Estimates, from a fitted model

# ML-estimated band gap [electron volts]; ML-estimated atomic volume [Å³]; ML-estimated melting point T_m [kelvin]; ML-estimated thermal conductivity [W/(m K)]; ML-estimated hardness [GPa]
Mn0.94Pb0.06O = 3.48 11.56 1821 4.5 4.92
SbAg6S5Cl = 1.53 21.6 879 0.20 0.87
AgIn3Sb1.5P0.5Te2 = 0.40 31.8 949 1.1 1.96
Ca0.2Zn0.8O = 3.50 12.74 1931 6.7 4.76
ErNi2AsO6 = 3.46 11.22 1867 3.8 7.4
AlAg2BS4 = 3.41 18.57 1166 0.69 3.31
GaBi0.008P0.992 = 2.21 20.4 1623 53 8.9
LiGa0.64In0.36Te2 = 1.82 30.1 935 2.6 1.77